Machine-learning estimates for known or invented materials (not calculations).

1. HfOs₃N₆ (space group P6₃/mcm): ML-PBEsol E_f -0.11 eV atom⁻¹
2. CrFe on amorphous Al2O3: ML-r²SCAN (remark: a learned potential made the glass) unrelaxed W_sep 2.37 J/m^2
3. Y₄Rh₃Zn₂ (space group C2/m): ML-r²SCAN E_f -0.69 eV atom⁻¹
4. SiSbTeSe glass (atomic ratio Si:Sb:Te:Se = 11:46:23:20): ML-r2SCAN+D3 (remark: a learned potential made the glass) predicted bandgap without tail states 1.13 eV